Task: estimate the ML-r²SCAN+rVV10 result for Pt4GeSb12 (Im-3).
Answer: free-carrier plasma frequency 3.41 eV

Task: estimate the ML-DFT (r2SCAN) result for Hf4ZrNi (C2/m).
Answer: free-carrier plasma frequency 3.27 eV

Task: estimate the ML-DFT (r2SCAN) result for OV4S8 (P6_3/mmc).
Answer: free-carrier plasma frequency 1.14 eV

Task: estimate the ML-DFT (r2SCAN) result for Sc2Pd4Co3C3 (C2/c).
Answer: free-carrier plasma frequency 2.10 eV

Task: estimate the ML-DFT (r2SCAN) result for MgZr2Pd9 (Pmna).
Answer: free-carrier plasma frequency 3.58 eV

Task: estimate the ML-DFT (r2SCAN) result for V3Pd2Au2 (C2/m).
Answer: free-carrier plasma frequency 2.27 eV

Q: What does ML-DFT (r2SCAN) give for Ca4In2Ni (I4_1/amd)?
A: The free-carrier plasma frequency is 2.40 eV.

Q: What does ML-DFT (r2SCAN) give for PrAuSi4 (Cmcm)?
A: The free-carrier plasma frequency is 4.07 eV.

Task: estimate the ML-DFT (r2SCAN) result for Er2Ni2Au15 (P3).
Answer: free-carrier plasma frequency 3.66 eV

Q: What does ML-DFT (r2SCAN) give for TaCu3Pt4 (I4/mmm)?
A: The free-carrier plasma frequency is 4.21 eV.

Task: estimate the ML-r²SCAN+rVV10 result for Mg5Nb2InBi4Te6 (P-3m1).
Answer: free-carrier plasma frequency 2.13 eV

Q: What does ML-r²SCAN, from the Fermi surface give for Ca2Ta5O9 (P4/mmm)?
A: The average plasma frequency is 3.14 eV.

Task: estimate the ML-DFT (r2SCAN) result for Sc2ZrPd4As4 (C2).
Answer: free-carrier plasma frequency 1.31 eV

Task: estimate the ML-DFT (r2SCAN) result for Y4PdSn8 (Pmm2).
Answer: free-carrier plasma frequency 3.89 eV

Task: estimate the ML-DFT (r2SCAN) result for MoAgZn2 (P4/mmm).
Answer: free-carrier plasma frequency 5.17 eV

Q: What does ML-DFT (r2SCAN) give for Ba3SrPd8 (R3m)?
A: The free-carrier plasma frequency is 2.18 eV.

Task: estimate the ML-DFT (r2SCAN) result for Pd8AlGe2 (Immm).
Answer: free-carrier plasma frequency 4.58 eV

Q: What does ML-DFT (r2SCAN) give for La2ZnGaNi7Ge3 (P-6)?
A: The free-carrier plasma frequency is 3.51 eV.

Q: What does ML-DFT (r2SCAN) give for Ca2CoSn2 (C2/m)?
A: The free-carrier plasma frequency is 1.73 eV.

Task: estimate the ML-DFT (r2SCAN) result for Nb2Ru3Zn2 (C2/m).
Answer: free-carrier plasma frequency 3.15 eV

Task: estimate the ML-DFT (r2SCAN) result for La2MgGa (Cmcm).
Answer: free-carrier plasma frequency 2.30 eV

Q: What does ML-DFT (r2SCAN) give for La2ZrZn10Cu5Ni2 (Cmmm)?
A: The free-carrier plasma frequency is 3.73 eV.

Task: estimate the ML-r²SCAN+U result for Ag3Ni2RhO6 (P3_121).
Answer: free-carrier plasma frequency 1.38 eV

Q: What does ML-DFT (r2SCAN) give for Y5Co19P12 (P-62m)?
A: The free-carrier plasma frequency is 1.45 eV.

Q: What does ML-DFT (r2SCAN) give for Co2Ni3In (Cmmm)?
A: The free-carrier plasma frequency is 5.16 eV.

Q: What does ML-DFT (r2SCAN) give for HfSn3 (Cmcm)?
A: The free-carrier plasma frequency is 3.98 eV.

Task: estimate the ML-DFT (r2SCAN) result for Ti3Si2 (P4/mbm).
Answer: free-carrier plasma frequency 3.35 eV

Task: estimate the ML-r²SCAN+rVV10 result for Ni2SnGeBi6Pt2 (Pm).
Answer: free-carrier plasma frequency 4.45 eV

Task: estimate the ML-r²SCAN+rVV10 result for Sc9Al5Sb6S5 (Cmcm).
Answer: free-carrier plasma frequency 2.05 eV

Q: What does ML-DFT (r2SCAN) give for Ca12Zn2Ag5Bi5 (Immm)?
A: The free-carrier plasma frequency is 2.12 eV.

Q: What does ML-DFT (r2SCAN) give for Tl5PbSi3 (Cmce)?
A: The free-carrier plasma frequency is 3.13 eV.

Task: estimate the ML-DFT (r2SCAN) result for Sc2ZrGa4 (Immm).
Answer: free-carrier plasma frequency 3.45 eV